* SrTlScSe₃ (P-1): ML-r2SCAN meta-GGA conduction-band Fröhlich electron–phonon coupling constant 2.62
* CaMg14NiO16 (P-4): ML-r2SCAN+U hole DOS effective mass 8.3 m_0